Machine-learning estimates for real and hypothetical materials (not simulated directly)

amorphous aluminum hafnium oxynitride (Hf/(Al+Hf) = 0.22, N/(N+O) = 0.48) / ML-DFT-r2SCAN (remark: a learned potential made the glass) / ε(0): 12.5